Estimates from a network trained on simulations for possibly hypothetical materials (not first-principles results):

[ML-r²SCAN+rVV10 with HSE06 band edges] osmium(0001) on top of scheelite-structured calcium tungstate (112): φ_Bn = 1.61 eV
[an ML model of the study of a defect (r²SCAN+rVV10, against HSE06's band edges)] V2O5 (vanadia) in C2/m, No. 12, Ir dopant on a vanadium site (remark: further charges may be stable): E_f(defect) at E_F = (E_V + E_C)/2 for the most favorable chemical potentials = 1.73 eV
[ML-r2SCAN] Nb (niobium metal) in P63/mmc, No. 194, isolated La solute atom: solution energy relative to the elemental solute = 1.98 eV
[ML-r2SCAN] LiCdSb in P-6m2: electronic part of the relative permittivity at the r²SCAN level = 15.1
[ML-r2SCAN] Ca4YO(BO3)3 (yttrium calcium oxoborate) in Cm, No. 8: predicted E_g = 5.12 eV
[ML-r2SCAN] Hf (hafnium metal) in P6/mmm, No. 191, isolated Si solute atom: solution energy relative to the elemental solute = -0.58 eV
[ML-r2SCAN] Sc2Zn5W3 in P-4m2: predicted E_g = 0.00 eV
[ML-r²SCAN+rVV10] (101)-oriented Cd5TeS4 surface in I-4m2, No. 119: ionization potential = 5.86 eV